| Compound | Space group | Method | θ_Debye [K] |
|---|---|---|---|
| CsLaNb2S7 | P4/mmm, no. 123 | ML-DFT-r2SCAN | 241 |
| Sr7Tc7BiO24 | P-4m2 | ML-DFT-r2SCAN | 543 |
| Mg6Ta8Ga5Ni2Pt3 | Pm, no. 6 | ML-DFT-r2SCAN | 336 |
| BaIr2Ga2N | P4/mmm, no. 123 | ML-DFT-r2SCAN | 338 |
| MgBe2S3 | R3m, no. 160 | ML-r²SCAN+rVV10 | 538 |
| Ta2Nb5Ir | I4/mmm | ML-DFT-r2SCAN | 326 |
| Y3AuAl2 | P4/mmm, no. 123 | ML-DFT-r2SCAN | 273 |
| La2ScAgO | P4/mmm, no. 123 | ML-DFT-r2SCAN | 266 |